Estimated by a model fitted to DFT

Formula, Symmetry, System, Functional, Remark, Result
alpha-quartz silica, -, Ca-Ga pair (Ca_Si–Ga_Si), ML-HSE06, shallow levels aren't counted, acceptor level (0/-) above Ev 2.31 eV
wurtzite aluminum nitride, P63mc, In-vacancy pair (In_Al–V_Al), ML-estimated HSE06, shallow levels aren't counted, double acceptor level (-/2-) above Ev 2.43 eV
Ir, Fm-3m, "Ge migration by the vacancy mechanism, fcc, on Ir's site, paired with a vacancy of Ir", surrogate r2SCAN, -, migration barrier 2.14 eV
carbon, Fd-3m, Mg-Li pair (Mg_C–Li_i), ML-predicted HSE06, shallow levels aren't counted, acceptor level (0/-) above Ev 2.11 eV
zinc-blende GaAs, F-43m, Re on Ga's site next to Zn on Ga's site, estimated HSE06, -, "binding energy Eb (Re_Ga⁺ + Zn_Ga⁻ -> (Re_Ga-Zn_Ga)⁰, > 0 is attractive) 0.33 eV"
monoclinic zirconia, P21/c, Ga-Na pair (Ga_Zr–Na_Zr), surrogate HSE06, shallow levels aren't counted, double acceptor level (-/2-) below Ec 4.08 eV
rock-salt magnesium oxide, -, "diffusion of the Ti_Mg-V_Mg complex, q=-2", ML-r2SCAN, -, migration barrier 2.44 eV
polar orthorhombic hafnium oxide, -, "diffusion of the B_Hf-V_Hf complex, q=-5", ML-r2SCAN, -, migration barrier 2.35 eV
wurtzite beryllium oxide, -, Hf-Sc pair (Hf_Be–Sc_Be), surrogate HSE06, -, "binding energy Eb (Hf_Be⁰ + Sc_Be⁺ -> (Hf_Be-Sc_Be)⁺, > 0 is attractive) 1.11 eV"
rock-salt titanium carbide, -, F_i diffusion, estimated r2SCAN, -, migration barrier 2.89 eV
rutile germanium dioxide, -, "Mn_i diffusion, q=0", surrogate r2SCAN, -, migration barrier 0.45 eV
diamond cubic silicon, Fd-3m, vacancy-Co pair (V_Si–Co_i), surrogate HSE06, -, "binding energy Eb (EF at the CBM, > 0 is attractive) 2.01 eV"